In place of calculations or measurements, all entries below give a machine-learned model's estimate of what the named method would yield. Some random noise has been added.

For a system consisting of C on a host lattice site at the boundary between Si(001) and a film of La5Si3 (remark: an idealized interface), the estimated r2SCAN segregation energy (minimum dopant energy over interface sites minus its energy within the semiconductor) is -0.8 eV.
For the minimum segregation energy (interface minus semiconductor interior, at the most favourable site) of the TaGe2/Ge(110) interface with Sb at a site normally held by Ge (remark: an idealized interface), estimated r2SCAN yields about -1.5 eV.
Here the segregation energy (dopant energy at the best interface site minus that inside the semiconductor) for one W atom in an interstitial position at the interface of Si(110) with an overlayer of PtSn (remark: an idealized interface) is given by estimated r2SCAN as -1.48 eV.
If you need the bulk-to-interface segregation energy for an interface between PdGa (relaxed from COD 8103055) and Si(111) containing substitutional Be on the Si site (remark: an idealized interface), estimated r2SCAN gives -1.25 eV.
Entry for one Se atom in place of a host Si atom at the interface between Tl and Si(001) (remark: an idealized interface): estimated r2SCAN interface segregation energy (lowest-energy interface site minus semiconductor bulk site) = -2.7 eV.
The segregation energy (dopant energy at the best interface site minus that inside the semiconductor) that estimated r2SCAN assigns to substitutional S at the interface that Si(001) forms with Ti (remark: an idealized interface) is about -2.64 eV.
Here the best-site segregation energy for a single In atom replacing Ge at the Ge(111) face beneath a layer of Ca5Si3 (relaxed from COD 1525743) (remark: an idealized interface) is given by estimated r2SCAN as -0.9 eV.
If you need the best-site segregation energy (interface minus semiconductor interior) for Ba on Si(001) with one C atom in place of a host Si atom at the interface (remark: an idealized interface), estimated r2SCAN gives about 0.3 eV.
Modelling one Li atom in an interstitial position at the junction of Ni3Si and SiGe(001) (remark: an idealized interface) with estimated r2SCAN, one finds that the bulk-to-interface segregation energy is -1.10 eV.
[estimated r2SCAN] The segregation energy per atom (most stable interface position minus a position inside the semiconductor) for a single Li interstitial at the boundary between Ge(001) and a film of VRh3 (remark: an idealized interface) is -0.8 eV.
Method: estimated r2SCAN; property: segregation energy (energy change on moving the dopant from inside the semiconductor to its most stable interface site); structure: the LaSi2/SiGe(001) heterointerface hosting the Cu_i defect (remark: an idealized interface); value: about -1.8 eV.
